ML-r²SCAN+rVV10 with HSE06 band edges predicts that gallium(II) sulfide monolayer contacted by thallium(0001) (remark: this method failed a lab check) has an electron injection barrier of 0.32 eV.
ML-r²SCAN+rVV10 with HSE06 band edges gives germanium selenide monolayer contacted by nickel(100) (remark: this method failed a lab check) an electron injection barrier of 0.80 eV.
ML-r²SCAN+rVV10 with HSE06 band edges gives monolayer ZrS3 on Au(111) (remark: this method failed a lab check) an electron injection barrier of 0.16 eV.
ML-r²SCAN+rVV10 with HSE06 band edges gives tin monosulfide monolayer contacted by ruthenium dioxide (110) (remark: this method failed a lab check) an electron injection barrier of 1.25 eV.
ML-r²SCAN+rVV10 with HSE06 band edges gives monolayer Bi2Te3 on Ta2Se (remark: this method failed a lab check) an electron injection barrier of -0.73 eV.
ML-r²SCAN+rVV10 with HSE06 band edges predicts that antimonene monolayer contacted by vanadium ditelluride (remark: this method failed a lab check) has an electron injection barrier of 1.23 eV.
ML-r²SCAN+rVV10 with HSE06 band edges predicts that molybdenum diselenide monolayer contacted by zinc(0001) (remark: this method failed a lab check) has an electron injection barrier of 0.57 eV.
ML-r²SCAN+rVV10 with HSE06 band edges predicts that bismuth telluride monolayer contacted by palladium(111) (remark: this method failed a lab check) has an electron injection barrier of -0.41 eV.
ML-r²SCAN+rVV10 with HSE06 band edges gives platinum diselenide monolayer contacted by vanadium diselenide (remark: this method failed a lab check) an electron injection barrier of 1.00 eV.
ML-r²SCAN+rVV10 with HSE06 band edges gives platinum disulfide monolayer contacted by titanium disulfide (remark: this method failed a lab check) an electron injection barrier of 1.56 eV.
ML-r²SCAN+rVV10 with HSE06 band edges gives monolayer MoTe2 on Sn(100) (remark: this method failed a lab check) an electron injection barrier of 0.56 eV.
ML-r²SCAN+rVV10 with HSE06 band edges gives bismuth oxybromide monolayer contacted by niobium carbide (100) (remark: this method failed a lab check) an electron injection barrier of -0.55 eV.
ML-r²SCAN+rVV10 with HSE06 band edges gives molybdenum ditelluride monolayer contacted by vanadium ditelluride (remark: this method failed a lab check) an electron injection barrier of 1.02 eV.
ML-r²SCAN+rVV10 with HSE06 band edges gives monolayer SnO on In(101) (remark: this method failed a lab check) an electron injection barrier of 1.57 eV.
ML-r²SCAN+rVV10 with HSE06 band edges predicts that monolayer α-In2Se3 (tetrahedral In down) on TiS2 (remark: this method failed a lab check) has an electron injection barrier of 1.35 eV.
ML-r²SCAN+rVV10 with HSE06 band edges gives gallium telluride monolayer contacted by molybdenum disilicide (110) (remark: this method failed a lab check) an electron injection barrier of 0.49 eV.
ML-r²SCAN+rVV10 with HSE06 band edges gives tin selenide monolayer contacted by palladium ditelluride (remark: this method failed a lab check) an electron injection barrier of 1.09 eV.
ML-r²SCAN+rVV10 with HSE06 band edges gives monolayer SnSe2 on Au(100) (remark: this method failed a lab check) an electron injection barrier of 0.03 eV.
ML-r²SCAN+rVV10 with HSE06 band edges predicts that germanium monosulfide monolayer contacted by titanium ditelluride (remark: this method failed a lab check) has an electron injection barrier of 1.79 eV.
ML-r²SCAN+rVV10 with HSE06 band edges predicts that monolayer Sb2Te3 on Ni(111) (remark: this method failed a lab check) has an electron injection barrier of -0.26 eV.
ML-r²SCAN+rVV10 with HSE06 band edges gives monolayer GaS on Mo(111) (remark: this method failed a lab check) an electron injection barrier of 1.00 eV.
ML-r²SCAN+rVV10 with HSE06 band edges predicts that monolayer HfS2 on IrTe2 (remark: this method failed a lab check) has an electron injection barrier of 0.31 eV.
ML-r²SCAN+rVV10 with HSE06 band edges gives WSi$_2$N$_4$ monolayer contacted by gold(110) (remark: this method failed a lab check) an electron injection barrier of 1.26 eV.
ML-r²SCAN+rVV10 with HSE06 band edges predicts that tungsten diselenide monolayer contacted by titanium disulfide (remark: this method failed a lab check) has an electron injection barrier of 1.91 eV.